Machine-learning estimates, not calculations

| formula | method | remark | work of separation [J/m^2] |
|---|---|---|---|
| FeNi(101)/Bi2O2Se(101) junction | surrogate r2SCAN+rVV10 | this method failed a lab check: work of separation | 1.5 |
| Cu3AsS4(110)/ZnCr2O4(111) junction | surrogate r2SCAN+rVV10 | - | 0.9 |
| LuS(100)/trigonal La2O3(01-11) junction | surrogate r2SCAN+rVV10 | this method failed a lab check: work of separation | 1.2 |
| P63/mmc Zr(0001) on Pnma Ca3SiO(110) | surrogate r2SCAN+rVV10 | this method failed a lab check: work of separation | 1.7 |
| Im-3m Li(110) on Fm-3m K2SnCl6(110) | surrogate r2SCAN+rVV10 | this method failed a lab check: work of separation | 2.1 |
| Cu(111) on K-ended KMgF3(001) (cubic perovskite structure) | surrogate r2SCAN+rVV10 | this method failed a lab check: a work of adhesion's change between two substrates | 0.3 |
| Ta2B(001)/InGaP2(100) [zincblende (110)] junction | surrogate r2SCAN+rVV10 | this method failed a lab check: work of separation | 3.2 |
| ScSe(100)/TbAs(100) junction | surrogate r2SCAN+rVV10 | - | 0.8 |
| YH2(110)/Cu2ZnGeS4(110) junction | surrogate r2SCAN+rVV10 | this method failed a lab check: work of separation | 2.5 |
| YZn(111)/Sn2S3(001) junction | surrogate r2SCAN+rVV10 | this method failed a lab check: work of separation | 3.6 |
| TiRu(100)/AlInAs2(100) [zincblende (110)] junction | surrogate r2SCAN+rVV10 | this method failed a lab check: work of separation | 3.3 |
| Ce(001) in contact with rhenium diboride-type ReB2(10−10) | surrogate r2SCAN+rVV10 | this method has passed no lab check, and failed one on pairs that react | 4.1 |
| R-3m PtTe(0001) on Pnnm Ti2Se(100) | surrogate r2SCAN+rVV10 | - | 1.6 |
| P42/mnm MoO2(100) on Fm-3m LiBr(100) | surrogate r2SCAN+rVV10 | this method failed a lab check: work of separation | 0.2 |
| I4/m Ti4O5(100) on Im-3m Mo(100) | surrogate r2SCAN+rVV10 | - | 3.4 |
| V3Sn(100)/Ag2O3(010) junction | surrogate r2SCAN+rVV10 | this method failed a lab check: work of separation | 8.1 |
| P63/mmc Co(10-10) on Fm-3m HoS(100) | surrogate r2SCAN+rVV10 | - | 2.4 |
| P63/mcm Zr5Si3(10-10) on R-3m YOF(0001) | surrogate r2SCAN+rVV10 | this method failed a lab check: work of separation | 1 |
| NdZn(110)/PtTe(0001) junction | surrogate r2SCAN+rVV10 | - | 1.7 |
| P4/mmm BaNb7O9(001) on Fd-3m LaMg2(110) | surrogate r2SCAN+rVV10 | - | 1.9 |
| TaS2(0001)/WSe2(0001) junction | surrogate r2SCAN+rVV10 | this method failed a lab check: work of separation | 0.4 |
| Cmcm LaRh(010) on I41/amd BaCu2O2(001) | surrogate r2SCAN+rVV10 | this method failed a lab check: work of separation | 2.2 |
| CuAlS2(110)/LiCl(100) junction | surrogate r2SCAN+rVV10 | - | 0.4 |
| TbHg(111)/LaRu2(111) junction | surrogate r2SCAN+rVV10 | - | 3.4 |